formula & symmetry & functional & largest shear d [pC/N] \\
\hline
Mg2PTeO6 & P1 & ML-r2SCAN+U and HSE06 & 20.5 \\
Pt3B7O13I & P2_1 & ML-r2SCAN+U and HSE06 & 3.6 \\
Sn2(PO4)Cl & Ama2 & ML-r2SCAN & 23.1 \\
Ag3NbS4 & P1 & ML-r2SCAN+rVV10 and r2SCAN & 14.2 \\
TlBiP2Se6 & P21 & ML-r2SCAN & 69 \\
GaBiP2S6 & P2_1 & ML-r2SCAN & 52 \\
MgIn2GeN4 & I-42m & ML-r2SCAN & 6.5 \\
CsRb2Li3Cr3O12 & P2_12_12_1 & ML-r2SCAN & 7.2 \\
Mg6Ti4Zn2PtO18 & Fmm2 & ML-r2SCAN & 4.3 \\
Ca2GaAlS5 & Cmc2_1 & ML-r2SCAN & 12.9 \\
CdAlBS4 & I-4 & ML-r2SCAN & 8.8 \\
Cu2GeSiTe2Se2 & C2 & ML-r2SCAN & 5.9 \\